Predictions of a model fitted to DFT for real and hypothetical materials (not calculations).

1. GaN channel with an a-Hf0.5Y0.5O1.07N0.46 dielectric: ML-r2SCAN with hybrid band edges (remark: a learned potential made the glass; this method failed a lab check) electron barrier 1.16 eV
2. AgLuCrO2 (No. 29): ML-r2SCAN+rVV10 energy of formation -2.17 eV/atom
3. InAs channel with an a-Ti0.6Si0.4O2 dielectric: ML-r2SCAN with hybrid band edges (remark: a learned potential made the glass; this method failed a lab check) electron barrier 2.68 eV
4. Ba3SrCr4O16 (No. 1): ML-HSE06 predicted band gap 4.30 eV
5. ordered Ga0.5Al0.5Sb (No. 160), carbon dopant on an antimony site (CSb): ML-HSE06 (remark: further charges may be stable) transition level above valence band (0/-1) 0.03 eV
6. amorphous Si84Sr16 oxynitride with 19% N: ML-r2SCAN+rVV10 (remark: a learned potential made the glass) density 2.83 g/cm³
7. In0.625Ga0.375As0.125P0.875/Al0.4375Ga0.5625As0.4375Sb0.5625 heterojunction, pseudomorphic on InP(110): ML-HSE06 + SOC (remark: this method failed a lab check) hole barrier from the first layer into the second -0.55 eV
8. CdS/Ga0.6875In0.3125As heterojunction, pseudomorphic on InP(110): ML-HSE06 + SOC (remark: this method failed a lab check) electron barrier from the first layer into the second -0.10 eV
9. F-43m VFeSb(100) on R-3c Al2O3(0001): ML-r2SCAN+rVV10 with HSE06 band edges valence offset (film less substrate) 3.01 eV
10. Zr5NiSb3 (No. 193), (11-22) face: ML-r2SCAN work function 3.80 eV
11. Ce(001) on Al2O3(01−12) (corundum structure): ML-r2SCAN+rVV10 with HSE06 band edges electron barrier 3.10 eV
12. amorphous Ga0.7B0.3O1.5 on GaN: ML-r2SCAN with hybrid band edges (remark: a learned potential made the glass; this method failed a lab check) electron barrier 1.27 eV
13. In3Cu8SiSn2S12 (No. 62), (210) face: ML-r2SCAN work function 5.09 eV
14. ZrBiCl2 (No. 225), (111) face: ML-r2SCAN+rVV10 surface energy 0.11 J/m2
15. a-SiO2/a-HfO2 (oxide layer: 75% Te + 25% Sr): ML-r2SCAN (remark: a learned potential made the glass; this method failed a lab check; the HfO2 is largely crystalline) threshold shift -0.893 V
16. amorphous Y2O3-SrO-Al2O3-TiO2 (molar ratio 25.4:46.5:15.5:12.7): ML-r2SCAN (remark: a learned potential made the glass) formation energy -3.35 eV/atom
17. Mg4Si3CuGeHf3 (No. 160): ML-r2SCAN+rVV10 bulk modulus 98 GPa
18. YAl2CrFe11O18 (No. 148): ML-HSE06, on the structure from r2SCAN+U electronic permittivity 4.94
19. TlC3H2Se (No. 2): ML-r2SCAN electronic permittivity by r2SCAN 5.47
20. Mn2AlN3 (P3m1): ML-r2SCAN+rVV10 plasma frequency 2.14 eV
21. Cu2PdF5 (No. 71): ML-r2SCAN bulk modulus 63 GPa
22. ZnS(110) (F-43m) covered by Cu3NbSe4(100) (P-43m): ML-r2SCAN+rVV10 (remark: this method failed a lab check) work of separation 0.56 J/m²
23. LaAsTe(001) (Pnma) on GaAs(110) (F-43m): ML-r2SCAN+rVV10 with HSE06 band edges valence offset (film less substrate) 0.33 eV
24. Al3NbO6 (R-3m): ML-r2SCAN hole mass 2.38 m_e